# ML estimates for possibly hypothetical materials

formula; method; remark; ε(0)
melt-quenched amorphous Al₂O₃-PbO (molar ratio 40.8:59.2); ML-r²SCAN; a learned potential made the glass; 13.4